Machine-learning estimates, not calculations

Q: What does ML-estimated HSE06 give for a nearest-neighbor pair of interstitial N and Cl at an O site in wurtzite BeO (P63mc) (remark: shallow levels aren't counted)?
A: The +2/+1 level, VBM-referenced is 2.01 eV.